{"compound": "HfGeCu2Ga2", "space_group": "#26", "method": "ML-DFT (r2SCAN)", "shear modulus [GPa]": 56}